Values estimated by a neural network.

| Formula | Space group | Theory | N(EF) [per eV per atom] |
|---|---|---|---|
| Be3Ti4C2 | P63/mmc | ML-r²SCAN | 0.483 |